ML estimates for materials that may not exist:

With ML-r2SCAN, we obtain for an Ac3ZnGe(201) slab (C2/m) a F adsorption energy (r2SCAN) of -3.11 eV.

Calculations on a Rb3K3P2(0001) slab (P3m1) with an ML model of the study of adsorption in HSE06 (starting from r2SCAN+rVV10's structures) yield an adsorption energy E_ads of O at the HSE06 level of 0.08 eV.

With an ML model of the study of adsorption in HSE06+D4 (starting from r2SCAN's structures), we obtain for a SrCu4Al2(100) slab (C2) a H adsorption energy (HSE06+D4) of -0.68 eV.

Calculations on a BaSrNi3(10-10) slab (P3m1) with ML-RPBE yield a CO adsorption energy (RPBE) of -1.63 eV.

Calculations on the (11-20) surface of NiInF6 (R-3) with ML-RPBE yield an OH adsorption energy (RPBE) of 1.61 eV.

Calculations on a La8AuAl2(10-1) slab (C2/m) with ML-RPBE yield an adsorption energy of atomic hydrogen at the GGA-RPBE level of -0.73 eV.

Calculations on a Ho4ZnIn3(110) slab (P4/mmm) with ML-RPBE yield an adsorption energy of atomic hydrogen at the GGA-RPBE level of -0.68 eV.

With ML-r2SCAN, we obtain for a Sr2Pd17(10-11) slab (R-3m) a H adsorption energy (r2SCAN) of -0.74 eV.

Calculations on a Ti7N8(212) slab (P-1) with ML-RPBE yield a CH3 adsorption energy (RPBE) of 0.74 eV.

Calculations on a BaAu6Ga(10-17) slab (R-3m) with ML-r2SCAN yield an E_ads of H2O (r2SCAN) of -0.70 eV.

Calculations on a Pb32O31(001) slab (P2/m) with ML-RPBE yield an adsorption energy of atomic carbon at the GGA-RPBE level of 4.80 eV.

With ML-RPBE, we obtain for the (110) surface of VPd5Se (P4/mmm) an adsorption energy of atomic hydrogen at the GGA-RPBE level of -0.35 eV.